Estimates, from a fitted model

# ML-estimated highest phonon frequency [cm⁻¹]; ML-estimated temperature of fusion [K]; ML-estimated total thermal conductivity [W/m·K]
Zr0.27Mn0.73N: 599 1985 12.2
Si6Br4O2: 867 809 3.01
Hf3OC: 590 2773 14.4
Sr2Al7O11: 921 2082 4.27
VSe1.56O0.44: 551 1124 2.12
F2: 1108 78.0 2.33
La2TeS2: 263 1855 1.89
Ca3Ge3H2O10: 1716 1366 2.76
PtGeSe4: 270 1062 4.60
SrLiP [F-43m]: 367 1613 4.07
BiAs4HO12: 1353 1018 2.31
LiBrO3: 823 567 1.43
KTaTi3O9: 941 1825 1.91
Nd2(Zn2Sn)3: 209 1197 8.8
KBeP: 664 1399 11.7
NbTlGe3O9: 987 1385 1.86
Li3Ca7In2I3O22: 732 1669 1.79
LiYSe2: 257 1673 2.56
Co0.2Rh0.8As4: 310 1165 4.73
Ca2MgMoO6 [P21/c]: 805 2105 3.29
NbMnP4: 502 1595 9.5
YAsS4: 446 1154 2.43
AgTe2: 160 797 6.6
NdAsSe2O [Pnma]: 527 1153 1.37
Al2NiS4: 517 1466 4.49
Sr3BeNb2O9: 892 2021 2.35
CuH2C: 2883 530 4.97
NdBi3(BO3)4: 1274 1299 1.38
LiAlS2: 466 1498 10.4
Ti0.6Zr0.4SnO3: 741 1207 3.12
AlTeRh3Se9: 351 1139 1.87